Surrogate-model predictions

CdSnAs₂ (110) (I4̄2d)/PbBrF (001) (P4/nmm) stack by estimated r2SCAN+rVV10 -> work of separation per unit area 0.29 J/m^2
TbAs (100) (Fm3̄m)/BaMoO₃ (100) (Pm3̄m) stack by estimated r2SCAN+rVV10 -> work of separation per unit area 2.4 J/m^2
GdGaO₃ (110) (Pnma)/CuGaSe₂ (101) (I4̄2d) stack by estimated r2SCAN+rVV10 -> work of separation per unit area 0.76 J/m^2
Pm-3m Ti3InN(111) on I4/mmm Ba2ZrO4(001) by estimated r2SCAN+rVV10 (remark: this method failed a lab check: work of separation) -> work of separation per unit area 1.19 J/m^2
MgB₄ (001) (Pnma)/GdTaO₄ (010) (P2/c) stack by estimated r2SCAN+rVV10 -> work of separation per unit area 1.56 J/m^2
NbSb₂ (001) (C2/m)/Ta₂N (101̄0) (P3̄1m) stack by estimated r2SCAN+rVV10 -> work of separation per unit area 3.62 J/m^2
Ni₂Ge (101) (Pnma)/YGa₂ (101̄1) (P6/mmm) stack by estimated r2SCAN+rVV10 -> work of separation per unit area 2.64 J/m^2
CuZn (110) coating on ScPO₄ (100) (zircon type) by estimated r2SCAN+rVV10 (remark: this method failed a lab check: a work of adhesion's change between two substrates) -> interface separation energy 0.59 J/m^2
NbB (001) (Cmcm)/Ir₂P (110) (Fm3̄m) stack by estimated r2SCAN+rVV10 -> work of separation per unit area 4.32 J/m^2
AgCd₂GaS₄ (100) (Pmn2₁)/Mg₃NF₃ (100) (Pm3̄m) stack by estimated r2SCAN+rVV10 -> work of separation per unit area 0.62 J/m^2
Co₂Si (100) (Pnma)/BeSe (100) (F4̄3m) stack by estimated r2SCAN+rVV10 (remark: this method failed a lab check: work of separation) -> work of separation per unit area 2.24 J/m^2
Fm-3m Al(100) on Ibam SiSe2(100) by estimated r2SCAN+rVV10 (remark: this method failed a lab check: work of separation) -> work of separation per unit area 0.22 J/m^2
Fe (110) (Im3̄m)/ZrRu (100) (Pm3̄m) stack by estimated r2SCAN+rVV10 -> work of separation per unit area 4.32 J/m^2
Fe₄N (100) (Pm3̄m)/Hf₂Te (001) (C2/m) stack by estimated r2SCAN+rVV10 -> work of separation per unit area 2.35 J/m^2
IrSi (010) (Pnma)/VIr₃ (110) (Pm3̄m) stack by estimated r2SCAN+rVV10 -> work of separation per unit area 4.44 J/m^2
Ti₂AlC (0001) (P6₃/mmc)/La₂Si₂O₇ (001) (P2₁/c) stack by estimated r2SCAN+rVV10 (remark: this method failed a lab check: work of separation) -> work of separation per unit area 1.91 J/m^2
Ag₂SiS₃ (001) (P2₁/c)/TeO₂ (101) (P4₁2₁2) stack by estimated r2SCAN+rVV10 -> work of separation per unit area 0.45 J/m^2
Pd₁₆S₇ (110) (I4̄3m)/SiC (110) (F4̄3m) stack by estimated r2SCAN+rVV10 (remark: this method failed a lab check: work of separation) -> work of separation per unit area 3.07 J/m^2
C2/m Nb2Se(001) on P-3m1 La2O2Se(0001) by estimated r2SCAN+rVV10 (remark: this method failed a lab check: work of separation) -> work of separation per unit area 0.95 J/m^2
HoTe (100) (Fm3̄m)/Ta₂AlC (0001) (P6₃/mmc) stack by estimated r2SCAN+rVV10 -> work of separation per unit area 2.29 J/m^2
Cmcm NbB(010) on Pm-3m HoMg(100) by estimated r2SCAN+rVV10 -> work of separation per unit area 3.16 J/m^2
PrMg (110) (Pm3̄m)/MoO₃ (100) (Pnma) stack by estimated r2SCAN+rVV10 (remark: this method failed a lab check: work of separation) -> work of separation per unit area 4.08 J/m^2
ThTe (110) (Pm3̄m)/ThNiSn (110) (F4̄3m) stack by estimated r2SCAN+rVV10 (remark: this method failed a lab check: work of separation) -> work of separation per unit area 1.98 J/m^2
LiTl (100) (Pm3̄m)/MoSe₂ (0001) (P6₃/mmc) stack by estimated r2SCAN+rVV10 (remark: this method failed a lab check: work of separation) -> work of separation per unit area 0.92 J/m^2